CdSiAsN (Cc)
functional: ML-DFT (r2SCAN)
clamped-ion permittivity ε_∞ computed with the r2SCAN functional: 8

Al₄TiO₈ (C2/m), Ta on the Ti site
functional: ML-r2SCAN with HSE06 band edges
remark: further charges may be stable
E(1-/0) - E_VBM: 4.3 eV

LaZn2Ge2 (P4/nmm)
functional: ML-DFT (r2SCAN)
predicted energy band gap: 0.0 eV

amorphous Sb25Se31Te44
functional: ML-r2SCAN with HSE06's shift
remark: a learned potential made the glass; this method failed a lab check
predicted Tauc gap: 0.7 eV

amorphous Zr87Si8Al5 oxide
functional: ML-r2SCAN+rVV10
remark: a learned potential made the glass
elastic modulus: 135 GPa

Ba₆Co₅O₁₅ (P1)
functional: ML-hybrid DFT (HSE06)
clamped-ion dielectric permittivity ε(∞): 4.9

KNO (C2/m)
functional: ML-hybrid DFT (HSE06)
predicted energy band gap: 3.9 eV

Zr₂N₂S(0001)/Sr₃Ti₂O₇(001)
functional: ML-r2SCAN+rVV10
remark: this method failed a lab check
work of separation (WoS): 1.1 J m-2

Mg2ZnGa (P-1)
functional: ML-DFT (r2SCAN)
bulk modulus K: 54 GPa

CaCdNiF₆ (P-31c)
functional: ML-r2SCAN+U and HSE06
clamped-ion dielectric permittivity ε(∞): 2.2

Pt₃Sn(111) on KBr(001)
functional: ML-r2SCAN+rVV10
remark: this method failed a lab check
interfacial cleavage energy: 0.4 J m-2

Ta₂O₅–HfO₂ glass (39.9 mol% Ta₂O₅, 60.1 mol% HfO₂)
functional: ML-r2SCAN+rVV10
remark: a learned potential made the glass
formation energy per atom (E_form): -3.3 eV per atom